ML estimates for possibly hypothetical materials (not first-principles results).

Ba4MgAg3 intermetallic (Pmm2, #25), interchange of one Ba atom and one Ag atom, charge: 0
functional: ML-DFT-r2SCAN
formation energy of a close antisite pair: 1.46 eV

ZrSrIn intermetallic (Pnma, #62), interchange of one In atom and one Zr atom, charge: 0
functional: ML-DFT-r2SCAN
formation energy of a close antisite pair: 1.20 eV

Ag4ZnGe2S7 (Cc, #9), interchange of one Ag atom and one Zn atom, charge: 0
functional: ML-DFT-r2SCAN
formation energy of a close antisite pair: 0.24 eV

V3Sb (vanadium antimonide) (Pm-3n, #223), interchange of one V atom and one Sb atom, charge: 0
functional: ML-DFT-r2SCAN
formation energy of a close antisite pair: 2.85 eV